Approximate values: calculated results with some random noise added.

Result for F on O's site next to Ge on In's site in bixbyite In2O3 (Ia-3), approximate r²SCAN level, lowest energy found relative to the nearest pair (charge +2, 4.28 Å apart): 0.46 eV.
For a system consisting of the niobium–silicon complex (Nb_Zr–Si_Zr) in m-zirconium oxide (remark: some electrons of Nb_Zr–Si_Zr(-2) may be the host's own), the approximate HSE transition level above valence band (-1/-2) is 4.7 eV.
Density functional theory with approximate HSE puts the binding energy (positive if they attract) (Fermi level at mid-gap) for B on Ga's site next to Ca on Ga's site in wurtzite GaN (P63mc) at 0.42 eV.
For I41/amd SrCu2O2(100) on P-3m1 HfS2(0001), the valence offset (film less substrate) at the approximate r2SCAN+rVV10 with HSE06 band edges level of theory is about 0.20 eV.
Property: vacancy formation energy; system: vacancy-mediated chromium diffusion on the titanium sublattice in hcp titanium; approximate r²SCAN value: about 2.51 eV.
The approximate r2SCAN+rVV10 with HSE06 band edges functional places the electron barrier for the RuAl(110)–YF3(111) (β-YF3 type) interface at about 4.15 eV.
In the approximate r2SCAN with HSE06 band edges description of largely disordered BeTa/Al2O3, interfacial oxygen 7 nm⁻² (remark: a learned potential made the glass; doubtful), the hole barrier is about 4.04 eV.
According to approximate r2SCAN+rVV10 with HSE06 band edges, the electron barrier from the lower sheet into the upper for MoSe2 on SnSb2Te4 equals about 0.8 eV.
Applied to the silicon–oxygen complex (Si_Al–O_i) in corundum (aluminium oxide), approximate r²SCAN gives the transition level above valence band (+1/-1) as 2.7 eV.
